Rough figures, taken from calculations and perturbed at random.

Checked the approximate DFT-r2SCAN segregation energy at the most favorable site for Sr dissolved in Ir at 750 K and got -2.56 eV.
Modelling Sc in Pt at 500 K with approximate DFT-r2SCAN, one finds that the segregation energy at the most favorable site is -0.4 eV.
The short answer is that the approximate DFT-r2SCAN segregation energy at the most favorable site for Hg dissolved in Al at 500 K is about -0.26 eV.
Using approximate DFT-r2SCAN, we find that the segregation energy at the most favorable site for I dissolved in Ta at 650 K is about -1.41 eV.
System: Mo dissolved in Cu at 750 K; functional: approximate DFT-r2SCAN; segregation energy at the most favorable site: about -0.83 eV.
When Cd dissolved in Al at 500 K is treated with approximate DFT-r2SCAN, the segregation energy at the most favorable site is about -0.64 eV.
The approximate DFT-r2SCAN number for the segregation energy at the most favorable site of Zr dissolved in Au at 450 K is about -0.2 eV.
In the case of Na dissolved in Au at 400 K, the segregation energy at the most favorable site from approximate DFT-r2SCAN is -0.5 eV.
At the approximate DFT-r2SCAN level, the segregation energy at the most favorable site for P in Ta at 450 K is -2.95 eV.
Here the segregation energy at the most favorable site for Nb dissolved in Ta at 900 K is given by approximate DFT-r2SCAN as about -0.1 eV.
The segregation energy at the most favorable site obtained with approximate DFT-r2SCAN for Pd dissolved in Ru at 500 K is about -0.62 eV.
For a system consisting of Cu dissolved in Pd at 750 K, the approximate DFT-r2SCAN segregation energy at the most favorable site is about -0.3 eV.
